amorphous B33Co62Ta5 was studied in ML-r2SCAN (remark: a learned potential made the glass), where its mass density equals 8.85 g/cm^3.

Within ML-r2SCAN+rVV10, amorphous Ta0.79Zr0.15Bi0.06O2.365 (remark: a learned potential made the glass) is found to have a mass density of 7.41 g/cm^3.

Within ML-r2SCAN+rVV10, amorphous Si25Sb7S50Te18 (remark: a learned potential made the glass) is found to have a mass density of 2.94 g/cm^3.

Within ML-r2SCAN+rVV10, amorphous As7Ge11Sb15Te67 (remark: a learned potential made the glass) is found to have a mass density of 5.64 g/cm^3.